UCs3F6 [#12] by ML-HSE06 -> predicted band gap 1.50 eV
Pd16Sn7SrBa8S32 [#2] by ML-HSE06 -> predicted band gap 1.25 eV
Fe9Ba12P8S18F4 [#16] by ML-HSE06 -> predicted band gap 1.53 eV
Eu3Bi5O12 [P4/n] by ML-HSE06 -> predicted band gap 2.66 eV
Al3In3TeSe5Cl6 [#1] by ML-HSE06 -> predicted band gap 3.04 eV
CaBaF4 [#15] by ML-HSE06 -> predicted band gap 8.75 eV
Pd2CuO3 [#164] by ML-HSE06 -> predicted band gap 0.86 eV
Al2CrIn12Br7Cl14 [P-3m1] by ML-HSE06 -> predicted band gap 1.69 eV
Ag2GeSO6 [#146] by ML-G₀W₀@HSE06 with spin-orbit coupling -> predicted band gap 3.85 eV
K2ZrO4 [#60] by ML-HSE06 -> predicted band gap 5.36 eV
Li3OsO4 [P2/c] by ML-HSE06 -> predicted band gap 2.88 eV
ZnCdSi2P4 [#82] by ML-HSE06 with spin-orbit coupling -> predicted band gap 2.02 eV
In3Ta4LaBr4O14 [#2] by ML-HSE06 -> predicted band gap 3.71 eV
BaTa3Ag2Sn2Pd [P4/nmm] by ML-HSE06 -> predicted band gap 0.00 eV
HfY2TeSe4 [#71] by ML-DD-RSH-CAM with spin-orbit coupling -> predicted band gap 1.40 eV
ThTl2Cl6 [#14] by ML-HSE06 -> predicted band gap 5.36 eV
Mg2Rb2BrCl5 [#123] by ML-HSE06 -> predicted band gap 5.24 eV
PbZn5Se4Br4 [#16] by ML-G0W0 with spin-orbit coupling -> predicted band gap 3.36 eV
Ag2CoLi2Te2F3 [#194] by ML-HSE06 -> predicted band gap 0.13 eV
TlNb3TeS2 [#13] by ML-HSE06 -> predicted band gap 0.00 eV
Li2IrRh2SeCl9 [P1] by ML-HSE06 -> predicted band gap 2.60 eV
B2GeSn3 [C2/m] by ML-G0W0 with spin-orbit coupling -> predicted band gap 0.45 eV
C5H6Br2N2O2 [#62] by ML-HSE06 -> predicted band gap 4.01 eV
IrTl3Cl6 [#14] by ML-HSE06 -> predicted band gap 2.99 eV